| Compound | Functional | Remark | Tensile modulus [GPa] |
|---|---|---|---|
| amorphous La56Cr44 oxide | ML-r²SCAN+rVV10 | a learned potential made the glass | 62 |
| Se71Si5Ti24 glass | ML-r²SCAN+rVV10 | a learned potential made the glass | 26 |